Machine-learning estimates, not calculations

compound & space group & case & functional & remark & result \\
\hline
monoclinic Ga$_{2}$O$_{3}$ & - & C–As defect pair (C$_\text{i}$–As$_\text{O}$) & ML-estimated HSE & - & pair binding energy (As$_\text{O}^{-1}$ + C$_\text{i}^{0}$ -> (As$_\text{O}$–C$_\text{i}$)$^{-1}$, energy cost of separating the pair) 0.54 eV \\
monoclinic HfO2 & P21/c & Ta on Hf's site next to interstitial Na & ML-estimated HSE & shallow levels aren't counted & (+1/0) donor level above the valence band 4.81 eV \\
molybdenite (MoS$_{2}$) & P6$_{3}$/mmc & Zr–Ta defect pair (Zr$_\text{Mo}$–Ta$_\text{Mo}$) & surrogate HSE & shallow levels aren't counted & (−2/−3) triple acceptor level above the valence band 0.6 eV \\
MgO & - & Te–N defect pair (Te$_\text{O}$–N$_\text{O}$) & ML-predicted HSE & - & pair binding energy (neutral pair from neutral constituents, energy cost of separating the pair) 0.65 eV \\
ordered Hf$_{0.5}$Zr$_{0.5}$O$_{2}$ & Pc & Te–P defect pair (Te$_\text{O}$–P$_\text{O}$), ordered alloy phase & surrogate HSE & - & pair binding energy (P$_\text{O}^{+1}$ + Te$_\text{O}^{0}$ -> (P$_\text{O}$–Te$_\text{O}$)$^{+1}$, energy cost of separating the pair) 1.39 eV \\
Si & - & Mn–Co defect pair (Mn$_\text{i}$–Co$_\text{i}$) & estimated HSE & shallow levels aren't counted & (+1/0) donor level above the valence band 0.81 eV \\
4H-SiC & - & F–La defect pair (F$_\text{i}$–La$_\text{C}$) & ML-estimated HSE & shallow levels aren't counted & (−1/−2) double acceptor level above the valence band 2.71 eV \\
β-Si$_{3}$N$_{4}$ & - & Y–S defect pair (Y$_\text{Si}$–S$_\text{N}$) & estimated HSE & - & pair binding energy (S$_\text{N}^{-1}$ + Y$_\text{Si}^{-1}$ -> (S$_\text{N}$–Y$_\text{Si}$)$^{-2}$, energy cost of separating the pair) -0.07 eV \\
bixbyite In$_{2}$O$_{3}$ & Ia$\bar{3}$ & Cu–W defect pair (Cu$_\text{i}$–W$_\text{In}$) & surrogate HSE & - & pair binding energy (W$_\text{In}^{+3}$ + Cu$_\text{i}^{+1}$ -> (W$_\text{In}$–Cu$_\text{i}$)$^{+4}$, energy cost of separating the pair) -0.92 eV \\
GaN & - & La–Cd defect pair (La$_\text{Ga}$–Cd$_\text{Ga}$) & ML-predicted HSE & - & pair binding energy (Cd$_\text{Ga}^{0}$ + La$_\text{Ga}^{0}$ -> (Cd$_\text{Ga}$–La$_\text{Ga}$)$^{0}$, energy cost of separating the pair) 0.33 eV \\
GaP & - & Nb–Mg defect pair (Nb$_\text{Ga}$–Mg$_\text{Ga}$) & estimated HSE & shallow levels aren't counted & (0/−1) acceptor level above the valence band 1.45 eV \\
cassiterite (SnO$_{2}$) & - & Ni–Fe defect pair (Ni$_\text{i}$–Fe$_\text{i}$) & ML-predicted HSE & - & pair binding energy (E$_{F}$ at the CBM, energy cost of separating the pair) 0.46 eV \\